Estimates, from a fitted model

For each compound: ML-estimated bulk modulus [gigapascals]; ML-estimated average volume per atom [Å³]; ML-estimated formation energy [eV per atom]; ML-estimated temperature of fusion [K]; ML-estimated highest phonon frequency [cm⁻¹]
cubic CrPdPt (space group Fm-3m, no. 225) 204 14.37 -0.19 1815 222
NiH<sub>2</sub>SeO<sub>5</sub> 54 10.27 -1.04 843 2303
RePRh 262 13.39 -0.45 1776 431
Ba<sub>0.92</sub>Sr<sub>0.08</sub>Ag<sub>4</sub>Sb<sub>2</sub> 48.7 24.3 -0.35 1132 154
CeErS 64 25.9 -1.53 1971 240
Nb<sub>0.66</sub>Ti<sub>0.34</sub>FeSb 145 17.07 -0.39 1704 289
trigonal CaMn<sub>2</sub>Zn<sub>3</sub>O<sub>6</sub> (space group P-3m1, no. 164) 115 12.59 -2.12 1694 634
orthorhombic NbNiAs (space group Pnma, no. 62) 181 14.13 -0.59 1686 313
Cr<sub>0.85</sub>W<sub>0.15</sub>PbO<sub>4</sub> 53 14.74 -1.64 1096 937
Fe<sub>4</sub>P<sub>2</sub>O<sub>11</sub> 156 10.91 -2.05 1468 1140
P0.8As0.2 29.9 20.0 -0.04 891 473
Sr<sub>4</sub>Ta<sub>3</sub>O<sub>10</sub> 166 13.49 -3.16 2163 721
BaMnS<sub>3</sub> 48.5 23.2 -1.45 1351 409
MnAl<sub>2</sub>Te<sub>4</sub> 32.7 31.1 -0.60 1248 320
Zn<sub>0.42</sub>Co<sub>0.58</sub>Se 51 20.1 -0.52 1270 271
K(RuSb3)4 94 23.9 -0.25 1322 242
Sc<sub>6</sub>GeSe<sub>5</sub> 82 20.4 -1.72 2223 272
LuTi<sub>3</sub>Cd<sub>3</sub>FeO<sub>12</sub> 180 11.65 -2.61 1626 762
monoclinic Y<sub>15</sub>ScS<sub>24</sub> (space group C2, no. 5) 75 23.4 -2.37 1824 360
TmSCl 30.7 26.0 -2.48 1577 316
ordered Cd<sub>0.75</sub>Hg<sub>0.25</sub>O 121 13.72 -1.09 1326 510
tetragonal CsEuI<sub>3</sub> (space group P4/mbm, no. 127) 14.1 48.3 -1.85 926 123
tellurium monoxide 33.5 18.92 -0.81 919 530
tetragonal YRhGe (space group I4<sub>1</sub>md, no. 109) 122 18.69 -1.00 1887 240